Surrogate-model predictions

HfO2 in Pca21, W_Hf-Zr_Hf pair by ML-HSE06 → binding energy (positive if they attract) (between neutral defects) 0 eV